* CaP2 in P21/c: ML-r²SCAN predicted Eg^dir 1.1 eV
* Nb2O5 in Fm-3m: ML-HSEsol predicted Eg^dir 3.9 eV